Estimates, from a fitted model

Columns: ML-estimated polycrystalline Young's modulus [GPa]; ML-estimated energy of formation [eV/atom]
Mg3Ge0.52Bi1.48: 43 -0.32
Ti5Ga0.68Ge2.32: 200 -0.65
CsNa2DyP2O8: 79 -2.90
Ca0.51Ru0.49: 72 0.03
Al5Ni4Mg: 190 -0.56
Y0.8Os0.2Tl3: 53 -0.21
Ca1.31Y0.28F1.69: 78 -3.25
Re2Ir: 547 -0.23
Hf2V8C9N: 410 -0.67
Zr0.6Mo0.4B2: 508 -0.78
Nb2SnSe: 140 -0.54
ErSnGe: 110 -0.65
Mg3Co(CAs)3: 72 0.06
ZrS0.73Se1.27: 60 -1.61
Ti0.38Ta0.318Mo0.212V0.09C: 500 -0.71
Ta0.54Mn0.37Al0.0864Sn0.0036: 240 -0.18
Tb1.32Pr0.68Pb2O7: 170 -2.29
NdMg5: 53 -0.09
Ti0.79V0.21C: 470 -0.88
Y2OsC: 130 -0.42
SiP0.015C1.017: 430 -0.36
Zr0.98Hf0.02C0.96: 400 -1.07
Hf0.79Nb0.21B2: 540 -1.03
Ti0.62Hf0.38N: 430 -1.86